crystal	space group	case	functional	remark	formation energy with the Fermi level at midgap [eV]
orthorhombic CuGaSeS	No. 24	interstitial O, under the most favorable growth conditions for the defect	ML-r2SCAN with HSE06 band edges	further charges may be stable	1.8